Estimates for ideal, clean interfaces

Crystal, Functional, Remark, Work of separation (WoS) [J/m^2]
P213 RhSi(110) on I41/a HfGeO4(001), estimated r²SCAN+rVV10, this method failed a lab check: work of separation, 0.79
Pb2ZrTiO6(110) (I4mm) [perovskite (100)] with a Na(100) (Im-3m) overlayer, estimated r²SCAN+rVV10, this method failed a lab check: work of separation, 1.26
AgInSe2(110) (I-42d) with an Ag2ZnSiO4(010) (Pc) overlayer, estimated r²SCAN+rVV10, -, 0.7
MoTe2(0001) (P63/mmc) with a KAgO(101) (I4/mmm) overlayer, estimated r²SCAN+rVV10, -, 0.24
RbN3(112) (I4/mcm) with a ScF3(100) (Pm-3m) overlayer, estimated r²SCAN+rVV10, -, 0.82
Y2Ge2O7(001) (P43212) with a RuSb2(101) (Pnnm) overlayer, estimated r²SCAN+rVV10, -, 0.88
TiTe2(0001) (P-3m1) with an Ag(111) (Fm-3m) overlayer, estimated r²SCAN+rVV10, -, 0.96
PrMg(110) (Pm-3m) with a PtCoO2(01-12) (R-3m) overlayer, estimated r²SCAN+rVV10, -, 3.35